# Predictions of a model fitted to DFT (not first-principles results)

According to ML-r²SCAN+rVV10 with HSE06 band edges, P63/mmc Ti(0001) on P-3m1 AgScSe2(10-12), fit 3 (remark: this method failed a lab check) has an electron barrier of 0.23 eV.
At the ML-r²SCAN+rVV10 with HSE06 band edges level, P63/mmc Ti3Al(10-10) on Fm-3m KH(110) (remark: this method failed a lab check) shows an electron barrier of 0.65 eV.
According to ML-r²SCAN+rVV10 with HSE06 band edges, Fm-3m Th(110) on I-42m Cu2HgSiTe4(103) (remark: this method failed a lab check) has an electron barrier of 0.28 eV.
According to ML-r²SCAN+rVV10 with HSE06 band edges, orthorhombic Ru5Si3(010) on top of defect chalcopyrite ZnIn2Se4(100) (remark: this method failed a lab check) has an electron barrier of 0.67 eV.
According to ML-r²SCAN+rVV10 with HSE06 band edges, hexagonal MnBi(10-10) on top of monoclinic Cu2GeS3(010) (remark: this method failed a lab check) has an electron barrier of 0.45 eV.
According to ML-r²SCAN+rVV10 with HSE06 band edges, I4/mmm Pt2Si(100) on I-42d CuGaS2(110) (remark: this method failed a lab check) has an electron barrier of 1.15 eV.
According to ML-r²SCAN+rVV10 with HSE06 band edges, hexagonal TaS2(0001) on top of hexagonal BN(0001) (remark: this method failed a lab check) has an electron barrier of 4.51 eV.
According to ML-r²SCAN+rVV10 with HSE06 band edges, hexagonal Ti(0001) on top of PbFCl-type SmOCl(001), coincidence cell 2 (remark: this method failed a lab check; 4f levels left out) has an electron barrier of 1.43 eV.
According to ML-r²SCAN+rVV10 with HSE06 band edges, P-6m2 LiPd(0001) on Pnma Ca2Ge(011) (remark: this method failed a lab check) has an electron barrier of 0.66 eV.
According to ML-r²SCAN+rVV10 with HSE06 band edges, fcc Au(111) on top of tetragonal Ga2AsP(100) [zincblende (110)] (remark: this method failed a lab check) has an electron barrier of 1.15 eV.
According to ML-r²SCAN+rVV10 with HSE06 band edges, Fm-3m Co2MnSi(110) on C2/m BiSe2(10-1) (remark: this method failed a lab check) has an electron barrier of 0.40 eV.
According to ML-r²SCAN+rVV10 with HSE06 band edges, NaTl-type LiGa(100) on top of tetragonal PrOBr(001) (remark: this method failed a lab check; 4f levels left out) has an electron barrier of 1.15 eV.
According to ML-r²SCAN+rVV10 with HSE06 band edges, B2 HoMg(110) on top of orthorhombic CaZrO3(100) (remark: this method failed a lab check; 4f levels left out) has an electron barrier of 0.69 eV.
At the ML-r²SCAN+rVV10 with HSE06 band edges level, orthorhombic TiSi(110) on top of cubic ZnGa2O4(110) (remark: this method failed a lab check) shows an electron barrier of 0.70 eV.
At the ML-r²SCAN+rVV10 with HSE06 band edges level, tetragonal TaO2(100) on top of tetragonal SrMoO4(001), coincidence cell 2 (remark: this method failed a lab check) shows an electron barrier of 0.59 eV.
At the ML-r²SCAN+rVV10 with HSE06 band edges level, cubic LaSb(100) on top of wolframite InNbO4(010) (remark: this method failed a lab check) shows an electron barrier of 0.94 eV.
At the ML-r²SCAN+rVV10 with HSE06 band edges level, pyrite-type CuS2(110) on top of fergusonite GdNbO4(010) (remark: this method failed a lab check; 4f levels left out) shows an electron barrier of 2.08 eV.
At the ML-r²SCAN+rVV10 with HSE06 band edges level, trigonal ZrTe2(0001) on top of perovskite NdScO3(001) (remark: this method failed a lab check; 4f levels left out) shows an electron barrier of 4.49 eV.
According to ML-r²SCAN+rVV10 with HSE06 band edges, cubic Ir(100) on top of orthorhombic SrBi2Ta2O9(100) (remark: this method failed a lab check) has an electron barrier of 1.16 eV.
According to ML-r²SCAN+rVV10 with HSE06 band edges, orthorhombic ScGe2(010) on top of cubic ScN(100) (remark: this method failed a lab check) has an electron barrier of -0.02 eV.
According to ML-r²SCAN+rVV10 with HSE06 band edges, tetragonal Ta5Si3(101) on top of orthorhombic Ag2BaSnS4(010), coincidence cell 3 (remark: this method failed a lab check) has an electron barrier of 0.95 eV.
According to ML-r²SCAN+rVV10 with HSE06 band edges, Fm-3m VH2(110) on Immm RbO(011), fit 2 (remark: this method failed a lab check) has an electron barrier of 2.57 eV.
At the ML-r²SCAN+rVV10 with HSE06 band edges level, MoSi2-type TaNi2(001) on top of cubic BaTe(100) (remark: this method failed a lab check) shows an electron barrier of 0.37 eV.
According to ML-r²SCAN+rVV10 with HSE06 band edges, monoclinic NbSb2(001) on top of SrAgAs(10-10) (P-62m) (remark: this method failed a lab check) has an electron barrier of 0.00 eV.